Values estimated by a neural network for possibly hypothetical materials (not calculations).

When the Ag₆Ga₂Sb (130) surface in Cmmm is calculated with ML-r²SCAN, the work function is 4.40 eV.